compound  space group  case  method  remark  result
Cu2GePbSe4  P3_121  Cr(Cu) defect, in the growth that favours it most  ML-r²SCAN+rVV10 with HSE06 band edges  further charges may be stable  defect formation energy with E_F halfway between the VBM and CBM 1.5 eV
amorphous Ga38As14Ge6Si42  -  -  ML-r²SCAN+rVV10  a learned potential made the glass  Young's modulus 89 GPa
BaGa2Sn3  P6/mmm  (21-31) surface  ML-DFT (r2SCAN)  -  WF 3.7 eV
cubic ZrB12 (111) contact to zinc-blende BeTe (110)  -  -  ML-r²SCAN+rVV10 with HSE06 band edges  this method failed a lab check  barrier height Φ_Bn 1.2 eV
YGa/InAlP2 (110)  -  -  ML-r²SCAN with HSE06 band edges  this method failed a lab check  barrier height Φ_Bn 0.8 eV
Al8Pd5Pt2  R-3m  -  ML-DFT (r2SCAN)  -  ΔH_f -0.9 eV per atom
a-Sn0.9Ta0.1O2.05  -  -  ML-r²SCAN+rVV10  a learned potential made the glass  Young's modulus 124 GPa
CoK5O2Te  P4/mmm  Cl(O) defect  ML-r²SCAN with HSE06 band edges  further charges may be stable  (0/+) thermodynamic transition level above the valence band edge 1.4 eV
amorphous S52Ti35La13 oxynitride with 27% N  -  -  ML-DFT (r2SCAN)  a learned potential made the glass  estimated band gap including tail states 1.9 eV
a-As16Si4Te80  -  -  an ML model of a learned potential  -  density ρ 5.5 g/cm3
Li6O5Pb  I4mm  -  ML-DFT (r2SCAN)  -  ion-clamped dielectric constant 3.7
CoPt2Rh9  P4/mmm  -  ML-DFT (r2SCAN)  -  estimated bandgap 0.0 eV
monolayer ZrNCl on TiN(110)  -  -  ML-r²SCAN+rVV10  -  rigid work of separation 1.2 J m⁻²
a-Si0.76Ta0.24OxNy (N/(N+O) = 0.18)  -  -  an ML model of a learned potential  -  density ρ 3.6 g/cm3
CaIn2Ir  Pnma  -  ML-DFT (r2SCAN)  -  estimated bandgap 0.0 eV
Ag3Ga8Sr3  Immm  (001) surface  ML-DFT (r2SCAN)  -  surface energy σ 0.8 J m⁻²
C4LiNa3O8  P1  at 300 K  ML-DFT (r2SCAN)  -  lattice contribution to thermal conductivity in the isotopically pure limit 1.2 W/mK
GeHf8Si7  P3m1  -  ML-r²SCAN, quasi-harmonic to first order  -  α_V/3 at room temperature (r2SCAN) 8 ppm/K
Ag2GeS4Zn  I-4  at 300 K  ML-DFT (r2SCAN)  -  lattice contribution to thermal conductivity in the isotopically pure limit 0.7 W/mK
CdO3Zn2  Cmcm  (001) surface  ML-DFT (r2SCAN)  -  VBM depth below vacuum 5.4 eV
monoclinic SrSiO3 (11-1)/cubic MgTe2 (110) heterojunction  -  -  ML-r²SCAN+rVV10 with HSE06 band edges  -  valence band offset (film relative to the substrate) -3.4 eV
SrCaScRuO6  C2/c  -  ML-DFT (r2SCAN)  -  ΔH_f -2.8 eV per atom
C14H20Br2O2  P21/c  -  ML-r²SCAN+rVV10  -  electron band mass 5 m_0
CoAl(110) on ZnAl2O4(001) (spinel structure)  -  -  ML-r²SCAN+rVV10  this method failed a lab check  work of interfacial separation per unit area 1.0 J m⁻²
a-Al2O3-SiO2-MgO-Sc2O3 (28 mol% Al2O3, 17.3 mol% MgO and 5.3 mol% Sc2O3, balance SiO2)  -  -  ML-DFT (r2SCAN)  a learned potential made the glass  formation energy per atom -3.1 eV per atom
NaSe  I4/mcm  at 300 K  ML-r²SCAN+rVV10  -  lattice contribution to thermal conductivity in the isotopically pure limit 1.3 W/mK
fcc Sr  -  dilute solid solution of manganese  ML-DFT (r2SCAN)  -  ΔH_sol (elemental solute reference) 1.0 eV
Sr6AgN  C2/m  -  ML-r²SCAN+rVV10  -  K_0 18 GPa
Pnma PtSi(101) on P4/nmm BaHI(001)  -  -  ML-r²SCAN+rVV10  this method failed a lab check  interface separation energy 0.4 J m⁻²
La0.5Bi0.5Al0.75Sc0.25O3/NaSbO3 heterojunction, pseudomorphic on CaTiO3(001)  -  -  an ML model of a dielectric-dependent hybrid + SOC  this method failed a lab check  conduction band offset (second layer relative to the first layer) -1.6 eV
Yb on 3C-SiC(110)  -  -  ML-r²SCAN with HSE06 band edges  this method failed a lab check  barrier height Φ_Bn 0.7 eV
GaAs0.5625Sb0.4375/Al0.3125Ga0.6875As0.4375Sb0.5625 on In0.9375Al0.0625P(110)  -  -  ML-HSE06 + SOC  this method failed a lab check  valence band offset (first layer relative to the second layer) 0.0 eV